Estimates for ideal, clean interfaces

When R-3m Bi(01-15) on P63/mmc Na3P(10-10) is calculated with ML-estimated r2SCAN+rVV10 (remark: this method failed a lab check: work of separation), the ideal work of separation is 0.52 J m⁻².
We ran ML-estimated r2SCAN+rVV10 on a film of Mo(110) [Im-3m] on Nb2GaC(10-10) [P63/mmc] and found that its ideal work of separation is 3.14 J m⁻².